Surrogate-model predictions

[surrogate r²SCAN+rVV10] Ba₃TiS₅(001) on top of RbN₃(001): work of separation = 0.72 J/m²